{"compound": "IrSbSe", "space_group": "P213", "system": "I on Se's site, in the growth that favours it most", "method": "ML-r2SCAN with HSE06 band edges", "remark": "further charges may be stable", "E_form (EF at midgap) [eV]": 1.8}
{"compound": "Na5AuP2", "space_group": "#194", "system": "C replacing P, under the most favorable growth conditions for the defect", "method": "ML-r2SCAN+rVV10 with HSE06 band edges", "remark": "further charges may be stable", "E_form (EF at midgap) [eV]": 3.4}
{"compound": "Mg4V2TeO12", "space_group": "#160", "system": "vanadium vacancy defect, under the most favorable growth conditions for the defect", "method": "ML-r2SCAN with HSE06 band edges", "remark": "further charges may be stable", "E_form (EF at midgap) [eV]": 6.5}
{"compound": "Lu2Si2O7", "space_group": "C2/m", "system": "Zr on Lu's site, in the growth that favours it most", "method": "ML-r2SCAN with HSE06 band edges", "remark": "further charges may be stable", "E_form (EF at midgap) [eV]": -0.6}
{"compound": "strontium orthogermanate (Sr2GeO4)", "space_group": "#33", "system": "H interstitial", "method": "an ML model of the study of a defect (r2SCAN, against HSE06's band edges)", "remark": "further charges may be stable", "mid-gap defect formation energy in the most favourable chemical-potential limit [eV]": 0.5}
{"compound": "Bi4As2Se3", "space_group": "#164", "system": "H interstitial", "method": "an ML model of the study of a defect (r2SCAN+rVV10, against HSE06's band edges)", "remark": "further charges may be stable", "mid-gap defect formation energy in the most favourable chemical-potential limit [eV]": 0.9}
{"compound": "Ga2Sn2O5", "space_group": "Cccm", "system": "Na on Ga's site, in the growth that favours it most", "method": "ML-r2SCAN with HSE06 band edges", "remark": "further charges may be stable", "E_form (EF at midgap) [eV]": 1.7}
{"compound": "CuVO3", "space_group": "R-3", "system": "Cr on V's site", "method": "an ML model of the study of a defect (r2SCAN, against HSE06's band edges)", "remark": "further charges may be stable", "mid-gap defect formation energy in the most favourable chemical-potential limit [eV]": 0.8}
{"compound": "Y3Cu3Sb4", "space_group": "#220", "system": "Zr replacing Y, under the most favorable growth conditions for the defect", "method": "ML-r2SCAN with HSE06 band edges", "remark": "further charges may be stable", "E_form (EF at midgap) [eV]": 0.6}
{"compound": "BiGaSO6", "space_group": "#2", "system": "O vacancy defect, under the most favorable growth conditions for the defect", "method": "ML-r2SCAN with HSE06 band edges", "remark": "further charges may be stable", "E_form (EF at midgap) [eV]": 1.4}
{"compound": "aluminium arsenide (AlAs)", "space_group": "#216", "system": "Ge replacing As, under the most favorable growth conditions for the defect", "method": "ML-r2SCAN with HSE06 band edges", "remark": "further charges may be stable", "E_form (EF at midgap) [eV]": 0.7}
{"compound": "Ra5SnTe6", "space_group": "C2/m", "system": "interstitial H, in the growth that favours it most", "method": "ML-r2SCAN+rVV10 with HSE06 band edges", "remark": "further charges may be stable", "E_form (EF at midgap) [eV]": 1.6}
{"compound": "Cd3Ag13Ge6BiS23", "space_group": "#9", "system": "Sr replacing Ag, under the most favorable growth conditions for the defect", "method": "ML-r2SCAN with HSE06 band edges", "remark": "further charges may be stable", "E_form (EF at midgap) [eV]": 0.9}
{"compound": "TlLuTe2", "space_group": "R-3m", "system": "Te on Tl's site, in the growth that favours it most", "method": "ML-r2SCAN+rVV10 with HSE06 band edges", "remark": "further charges may be stable", "E_form (EF at midgap) [eV]": 0.3}
{"compound": "Li2YBiS4", "space_group": "P2/m", "system": "S vacancy", "method": "an ML model of the study of a defect (r2SCAN, against HSE06's band edges)", "remark": "further charges may be stable", "mid-gap defect formation energy in the most favourable chemical-potential limit [eV]": 1.4}
{"compound": "Sr2MgTeO6", "space_group": "#12", "system": "Ge replacing Mg, under the most favorable growth conditions for the defect", "method": "ML-r2SCAN with HSE06 band edges", "remark": "further charges may be stable", "E_form (EF at midgap) [eV]": 1.0}